Sr3Cr(AsO3)3 (space group R-3) by ML-r²SCAN+U (remark: without LO-TO splitting) => highest phonon wavenumber at q = 0 (without LO–TO splitting) 839 1/cm
LaGaO3 (001)/Cu2CdSnS4 (001) heterostructure by ML-r²SCAN+rVV10 with HSE06 band edges => valence band discontinuity ΔEv (positive if higher in LaGaO3) -2.46 eV
Sc2PdPt9 (space group Cmmm), (110) surface plane by ML-PBEsol => E_vac − EF 4.99 eV
Nb2GeGa9 (space group P1) by ML-r2SCAN => plasma frequency 3.38 eV
Mg0.125Cd0.875Se/CdTe0.3125Se0.6875 heterojunction grown on Al0.4375Ga0.5625Sb(001) by ML-HSE06 + spin-orbit coupling (remark: this method failed a lab check) => valence band discontinuity ΔEv (positive if higher in Cd0.875Mg0.125Se) -0.50 eV
Ti3NbN4 (space group I4/mmm), (101) surface plane by ML-r2SCAN => meta-GGA (r2SCAN) adsorption energy for *F -2.38 eV
Li2SiS3 (space group Cmc21) by ML-r2SCAN => estimated band-gap energy 3.58 eV
Nb3CuRu3Rh (space group P2_1) by ML-r2SCAN => formation energy per atom -0.28 eV/atom
Ti2Ge2Nb2N3 (space group P-3m1) by ML-r2SCAN => formation energy per atom -1.10 eV/atom
Sr2Ga3 (space group Cmcm) by ML-r2SCAN => plasma frequency 2.79 eV
Tl12Zn11CdSb12Se36 (space group Cm), (11-1) surface plane by ML-r2SCAN => surface energy γ 0.23 J m⁻²
Mo2N (001)/SrSe (100) Schottky contact by ML-r²SCAN+rVV10 with HSE06 band edges (remark: this method failed a lab check) => electron Schottky barrier 0.45 eV
yttrium(III) selenite (space group P6_3/m) by ML-r2SCAN => CBM effective mass 1.65 m0
amorphous Si69La31 oxynitride with 17% N by ML-r2SCAN (remark: a learned potential made the glass) => estimated electronic gap counting tail states 3.61 eV
BaHfN2 (space group P4/nmm) by ML-r2SCAN => r2SCAN high-frequency relative permittivity 6.54
non-crystalline TaSiB (atomic ratio Ta:Si:B = 6:74:20) by ML-r2SCAN (remark: a learned potential made the glass) => per-atom formation energy 0.27 eV/atom
Cu2BeO4 (space group Pnma) by ML-r2SCAN (remark: without LO-TO splitting) => highest phonon wavenumber at q = 0 (without LO–TO splitting) 842 1/cm
non-crystalline GeSiSbSeS (atomic ratio Ge:Si:Sb:Se:S = 35:16:5:20:24) by ML-r²SCAN+D3 (remark: a learned potential made the glass) => estimated band gap excluding tail states 1.50 eV
W3Ta on SiO2 by ML-r2SCAN (remark: a learned potential made the glass; this method failed a lab check) => effective work function 4.11 eV
HgSnSe (space group Cmme) by ML-r²SCAN+rVV10 => estimated band-gap energy 0.00 eV
GaSb0.625As0.375/AlP heterojunction grown on InP(001) by ML-HSE06 + spin-orbit coupling (remark: this method failed a lab check) => valence band discontinuity ΔEv (positive if higher in GaAs0.375Sb0.625) 1.20 eV
ScNbO4 (space group Cmcm), (010) surface, from the bulk band edges by ML-r2SCAN => ionization potential (IP) 8.57 eV
SrTa2H12 (space group P-1) by ML-r²SCAN+U+rVV10 (remark: without LO-TO splitting) => highest phonon wavenumber at q = 0 (without LO–TO splitting) 2041 1/cm
Bi6IrI10 (space group P-1), (011) surface plane, from the bulk band edges by ML-HSE06 => ionization potential (IP) 5.78 eV
Zr18V2O41 (space group P-1) by ML-r²SCAN+U => hole effective mass 5.6 m0
Tl3CuF6 (space group R-3m) by ML-r2SCAN => hole effective mass 1.50 m0
BiIn3S4 (space group Cc), interstitial H, in the growth that favours it most by ML-r²SCAN+rVV10 with HSE06 band edges (remark: further charges may be stable) => formation energy with the Fermi level at midgap 0.51 eV
MoB on 4H-SiC(000-1) by ML-r²SCAN with HSE06 band edges (remark: this method failed a lab check) => electron Schottky barrier 1.24 eV
LiMg2GaTe4 (space group I-42m) by ML-r2SCAN => isotopically pure average lattice thermal conductivity at 300 K (r2SCAN, BTE) 7.0 W/(m K)
Sr5La2Pr2Mg5O16 (space group Cmc21) by ML-r2SCAN => compression modulus 113 GPa
Zn3Bi on amorphous ZrO2 by ML-r2SCAN (remark: a learned potential made the glass) => unrelaxed W_sep 0.56 J m⁻²
Ti-terminated CaTiO3 (010) (orthorhombic perovskite structure)–Au (111) interface by ML-r²SCAN+rVV10 (remark: this method failed a lab check) => separation work 0.81 J m⁻²